Crystal  Space group  Theory  Speed of longitudinal sound waves [km/s]
CdLi2SiSe4  I-4  ML-r2SCAN+rVV10  3.82
CoZr2Si  Amm2  ML-DFT-r2SCAN  5.88
Co3Pu  Pm-3m  ML-DFT-r2SCAN  3.92
Ti4Zn2In  Fd-3m  ML-DFT-r2SCAN  5.36